formula, functional, remark, electron barrier [eV]
a-Zr0.7Al0.3O1.85/InAlAs2 stack, ML-r²SCAN with hybrid band edges, a learned potential made the glass; this method failed a lab check, 1.55
a-Er0.5Y0.5O1.29N0.14/Si stack, ML-r²SCAN with hybrid band edges, a learned potential made the glass; this method failed a lab check; 4f levels left out, 1.46
a-Si0.9Sn0.1O2/monolayer MoS2 stack, ML-r²SCAN with hybrid band edges, a learned potential made the glass; this method failed a lab check, 2.09
a-Sc0.8Ba0.2O1.4/Si stack, ML-r²SCAN with hybrid band edges, a learned potential made the glass; this method failed a lab check, 1.64
a-Ga0.9Y0.1O0.91N0.39/4H-SiC stack, ML-r²SCAN with hybrid band edges, a learned potential made the glass; this method failed a lab check, -1.08
a-B0.7Hf0.3O1.65/4H-SiC stack, ML-r²SCAN with hybrid band edges, a learned potential made the glass; this method failed a lab check, 2.13
a-Ti0.8Er0.2O1.63N0.18/GaN stack, ML-r²SCAN with hybrid band edges, a learned potential made the glass; this method failed a lab check; 4f levels left out, 0.53
a-B0.9Ga0.1O1.5/SiGe3 stack, ML-r²SCAN with hybrid band edges, a learned potential made the glass; this method failed a lab check, 3.96
a-Ti0.9Lu0.1O1.95/Si3Ge stack, ML-r²SCAN with hybrid band edges, a learned potential made the glass; this method failed a lab check, 0.35
a-Ta0.9La0.1O2.4/Si stack, ML-r²SCAN with hybrid band edges, a learned potential made the glass; this method failed a lab check, 0.73
a-TiO1.22N0.52/Si stack, ML-r²SCAN with hybrid band edges, a learned potential made the glass; this method failed a lab check, -0.16
a-CaO/SiGe stack, ML-r²SCAN with hybrid band edges, a learned potential made the glass; this method failed a lab check, 1.43
a-Nb0.9Ga0.1O2.4/Ge stack, ML-r²SCAN with hybrid band edges, a learned potential made the glass; this method failed a lab check, 1.07
a-Ta0.9Sc0.1O2.4/monolayer WSe2 stack, ML-r²SCAN with hybrid band edges, a learned potential made the glass; this method failed a lab check, 0.35
a-Tb0.8Ta0.2O1.7/GaN stack, ML-r²SCAN with hybrid band edges, a learned potential made the glass; this method failed a lab check; 4f levels left out, 1.57
a-AlSmO3/InAlAs2 stack, ML-r²SCAN with hybrid band edges, a learned potential made the glass; this method failed a lab check; 4f levels left out, 1.89
a-CuO/4H-SiC stack, ML-r²SCAN with hybrid band edges, a learned potential made the glass; this method failed a lab check, -0.30
a-Al0.7Si0.3O0.66N0.66/In2AsP stack, ML-r²SCAN with hybrid band edges, a learned potential made the glass; this method failed a lab check, 2.99
a-Hf0.7Ga0.3O1.85/monolayer MoSe2 stack, ML-r²SCAN with hybrid band edges, a learned potential made the glass; this method failed a lab check, 1.50
a-Sc2O3/GaP stack, ML-r²SCAN with hybrid band edges, a learned potential made the glass; this method failed a lab check, 1.32
a-Pr0.6Ta0.4O1.9/4H-SiC stack, ML-r²SCAN with hybrid band edges, a learned potential made the glass; this method failed a lab check; 4f levels left out, 0.33
amorphous Hf0.9Si0.1O2 on GaP, ML-r²SCAN with hybrid band edges, a learned potential made the glass; this method failed a lab check, 1.68
a-Al0.6Ca0.4O1.3/4H-SiC stack, ML-r²SCAN with hybrid band edges, a learned potential made the glass; this method failed a lab check, 0.65
a-Zn0.7Si0.3O1.3/GaN stack, ML-r²SCAN with hybrid band edges, a learned potential made the glass; this method failed a lab check, 0.96
a-HfCuO3/Ge stack, ML-r²SCAN with hybrid band edges, a learned potential made the glass; this method failed a lab check, 1.84
a-Ho0.5Ti0.5O1.5N0.17/GaN stack, ML-r²SCAN with hybrid band edges, a learned potential made the glass; this method failed a lab check; 4f levels left out, 0.87
amorphous Ti0.9Ta0.1O2.05 on GaN, ML-r²SCAN with hybrid band edges, a learned potential made the glass; this method failed a lab check, 0.66
a-Nb0.9La0.1O2.4/4H-SiC stack, ML-r²SCAN with hybrid band edges, a learned potential made the glass; this method failed a lab check, -0.16
a-Ge2Tc2O9/4H-SiC stack, ML-r²SCAN with hybrid band edges, a learned potential made the glass; this method failed a lab check, 0.10
amorphous Si0.6Sc0.4O1.8 on monolayer MoSe2, ML-r²SCAN with hybrid band edges, a learned potential made the glass; this method failed a lab check, 2.25
a-Ti0.5Zr0.5O1.45N0.36/Ge stack, ML-r²SCAN with hybrid band edges, a learned potential made the glass; this method failed a lab check, 1.10
a-Zn0.9Ti0.1O1.1/4H-SiC stack, ML-r²SCAN with hybrid band edges, a learned potential made the glass; this method failed a lab check, -1.60